ML estimates for real and hypothetical materials

ML-r²SCAN run on SrSbMgRuO₆ in Pc, V_O[0], O-rich regime finished: formation energy = 3.59 eV